1. Li in Al at 500 K: ML-DFT (r2SCAN) free energy change per solute atom on segregation from the bulk to grain boundaries -0.22 eV
2. Ir alloyed with Zn (T = 750 K): ML-DFT (r2SCAN) free energy change per solute atom on segregation from the bulk to grain boundaries -0.31 eV
3. Rh in Cu at 650 K: ML-DFT (r2SCAN) free energy change per solute atom on segregation from the bulk to grain boundaries -0.13 eV
4. Ba in Al at 550 K: ML-DFT (r2SCAN) free energy change per solute atom on segregation from the bulk to grain boundaries -2.25 eV
5. Ni alloyed with Ir (T = 750 K): ML-DFT (r2SCAN) free energy change per solute atom on segregation from the bulk to grain boundaries -0.21 eV
6. Ti alloyed with Ir (T = 500 K): ML-DFT (r2SCAN) free energy change per solute atom on segregation from the bulk to grain boundaries -0.53 eV
7. Ni alloyed with La (T = 700 K): ML-DFT (r2SCAN) free energy change per solute atom on segregation from the bulk to grain boundaries -2.20 eV
8. Hg in Au at 900 K: ML-DFT (r2SCAN) free energy change per solute atom on segregation from the bulk to grain boundaries -0.25 eV
9. Zr in Pt at 800 K: ML-DFT (r2SCAN) free energy change per solute atom on segregation from the bulk to grain boundaries -0.15 eV
10. O in Ni at 450 K: ML-DFT (r2SCAN) free energy change per solute atom on segregation from the bulk to grain boundaries -1.33 eV
11. Mn dissolved in Co (hcp) at 400 K: ML-DFT (r2SCAN) free energy change per solute atom on segregation from the bulk to grain boundaries -0.23 eV
12. Pt alloyed with In (T = 550 K): ML-DFT (r2SCAN) free energy change per solute atom on segregation from the bulk to grain boundaries -0.18 eV
13. Ag alloyed with Ba (T = 500 K): ML-DFT (r2SCAN) free energy change per solute atom on segregation from the bulk to grain boundaries -1.41 eV
14. Al alloyed with Au (T = 500 K): ML-DFT (r2SCAN) free energy change per solute atom on segregation from the bulk to grain boundaries -0.45 eV
15. Cu alloyed with In (T = 500 K): ML-DFT (r2SCAN) free energy change per solute atom on segregation from the bulk to grain boundaries -0.56 eV
16. Cu alloyed with Fe (T = 400 K): ML-DFT (r2SCAN) free energy change per solute atom on segregation from the bulk to grain boundaries -0.16 eV
17. Ni alloyed with N (T = 900 K): ML-DFT (r2SCAN) free energy change per solute atom on segregation from the bulk to grain boundaries -0.79 eV
18. C in Pt at 900 K: ML-DFT (r2SCAN) free energy change per solute atom on segregation from the bulk to grain boundaries -0.31 eV
19. Al alloyed with Rh (T = 650 K): ML-DFT (r2SCAN) free energy change per solute atom on segregation from the bulk to grain boundaries -0.51 eV
20. Ti alloyed with Cu (T = 600 K): ML-DFT (r2SCAN) free energy change per solute atom on segregation from the bulk to grain boundaries -0.40 eV
21. Fe in Ru at 550 K: ML-DFT (r2SCAN) free energy change per solute atom on segregation from the bulk to grain boundaries -0.28 eV
22. Se in Rh at 550 K: ML-DFT (r2SCAN) free energy change per solute atom on segregation from the bulk to grain boundaries -1.12 eV
23. Cu alloyed with Cd (T = 900 K): ML-DFT (r2SCAN) free energy change per solute atom on segregation from the bulk to grain boundaries -0.49 eV
24. Ni alloyed with O (T = 900 K): ML-DFT (r2SCAN) free energy change per solute atom on segregation from the bulk to grain boundaries -1.26 eV